ML estimates for real and hypothetical materials (not first-principles results).

When a neutral vacancy on the Pu sublattice in Na₃Sc₃PuS₈ (#166) (under plutonium-rich conditions) is calculated with ML-DFT-r2SCAN, the E_form is 8.42 eV.